crystal & symmetry & method & remark & maximum zone-center phonon frequency (no LO-TO splitting) [cm-1] \\
\hline
C8H22Al2F2Se2O8P2 & P-1 & ML-r2SCAN+rVV10 & without LO-TO splitting & 3273 \\
Pb2BiAl3O8 & Pn-3m & ML-DFT-r2SCAN & without LO-TO splitting & 950 \\
Ca6PbO8 & Fm-3m & ML-DFT-r2SCAN & without LO-TO splitting & 507 \\
Li4SrP2 & R-3m & ML-r2SCAN+rVV10 & without LO-TO splitting & 441 \\
Cu2ZrSeS2 & C2/m & ML-DFT-r2SCAN & without LO-TO splitting & 353 \\
Ba2YV3O11 & P21/c & ML-DFT-r2SCAN & without LO-TO splitting & 955 \\
La3Ge6N11 & P4bm & ML-DFT-r2SCAN & without LO-TO splitting & 954 \\
Ba3YDyO6 & R-3c & ML-DFT-r2SCAN & without LO-TO splitting & 542 \\